Estimates, from a fitted model

# ML-estimated enthalpy of formation [eV/atom]; ML-estimated atomic volume [Å^3]; ML-estimated bulk modulus [gigapascals]
Y5Gd3O12 = -3.88, 15.2, 140
ZnTe2 = -0.34, 28, 47.3
LiMg3AlSi3O11 = -3.19, 10.9, 124
K2Sn4O9 = -1.99, 14.5, 110
Li1.5In0.5 = -0.24, 18.6, 25.7
AuI3 = -0.06, 38, 13.0
Sr7Cl2F12 = -4.04, 16.9, 66
Al3S = -0.44, 18.1, 72
Cs2TlErCl6 = -2.19, 35, 19.2
Cs2AgLuF6 = -3.17, 18.9, 47.5
EuGe4 = -0.39, 21, 61
Rb2NaEuCl6 = -2.35, 30, 20.6
P5Rh3 = -0.68, 14.9, 189
Ce7Pt3 = -0.78, 29, 43.6
Er6Cd2As4Se3O18 = -2.49, 15.0, 100
SbCu = -0.03, 19.6, 71
TaCo2Cl9 = -1.26, 24, 14.7
Rb2NaLaCl6 = -2.44, 32, 18.5
CsIBr2 = -1.17, 39, 8.8
LiNdBr4 = -2.11, 28, 25.6
Zr1.03S1.2Se0.8 = -1.67, 24, 37.4
Mn3.2Si0.8 = -0.21, 12.0, 143
GdMo6 (Pm-3m, no. 221) = 0.02, 17.1, 189
K3AlN2 = -0.50, 19.3, 43.2
Sc5S3 = -1.65, 19.3, 92
KRb2LaF6 = -3.53, 21, 30.5
Yb5Al3 = -0.35, 28, 39.4
KCuSe2 = -0.67, 26, 23.1
Mn3BeI8 = -0.74, 36, 16.1
In3Pt4 = -0.55, 18.3, 148
ScGe4 = -0.37, 18.4, 85
TeSc2 = -0.99, 23, 70